The numbers that follow are not calculations or measurements: all are machine-learned estimates of what the specified method would give. Some random noise has been added.

With exchange and correlation described by ML-hybrid DFT (HSE06), the binding energy (neutral defects, energy released on pairing) for interstitial Na next to interstitial Ru in diamond-cubic Ge (Fd-3m) is 1.2 eV.
We report the ML-hybrid DFT (HSE06) binding energy (positive if they attract) (between neutral defects) for the S(Si)–Cᵢ complex in diamond cubic Si as about 2.2 eV.
System: a complex of a S atom occupying a Ge lattice site and an Al atom occupying a Ge lattice site in zinc-blende SiGe (an ordered alloy); functional: ML-hybrid DFT (HSE06); binding energy (positive if they attract) (between neutral defects): about 1.4 eV.
The ML-hybrid DFT (HSE06) data give the complex binding energy for neutral pair from neutral constituents (energy cost of separating the pair) for a nearest-neighbor Cr_Ge–F_i pair in zinc blende GeSi (ordered alloy structure) as 0.93 eV.
In ML-hybrid DFT (HSE06), the trap binding energy (last interstitial only, all species neutral, positive if trapped) associated with the complex formed when an interstitial B atom joins a vacancy with one N on neighbouring lattice sites in diamond cubic Si is 5.9 eV.
Checked the ML-hybrid DFT (HSE06) E_b (isolated defects minus complex) for neutral defects for a nearest-neighbor Bi_Ge–Nb_Si pair in zinc-blende SiGe (F-43m, atomically ordered alloy) and got 1.35 eV.
The ML-hybrid DFT (HSE06) binding energy (positive if they attract) (between neutral defects) for a nearest-neighbor Br_Si–Ti_Si pair in diamond cubic Si (No. 227) is 2.2 eV.
For the interstitial trapping energy (energy before capture minus energy after, neutral charge states throughout) of the defect in diamond cubic Si (No. 227) made by adding an interstitial Co atom to a vacant site bordered by four Be in substitutional positions, ML-hybrid DFT (HSE06) yields 1.3 eV.
The ML-hybrid DFT (HSE06) number for the trapping energy (energy released when the neutral cluster binds one more neutral interstitial) of the vacancy-dopant cluster In3V in silicon-I after capturing the Fe interstitial is 2.29 eV.
Going by ML-hybrid DFT (HSE06), the Eb (neutral defects, positive means attraction) for tantalum on the silicon site next to nickel on the silicon site in zinc-blende Si0.5Ge0.5 (No. 216, ordered alloy structure) should be 2.1 eV.
Here the binding energy (positive if they attract) (between neutral defects) for Ni on Si's site next to Sb on Ge's site in zinc-blende SiGe (F-43m, an ordered alloy) is given by ML-hybrid DFT (HSE06) as 1.51 eV.
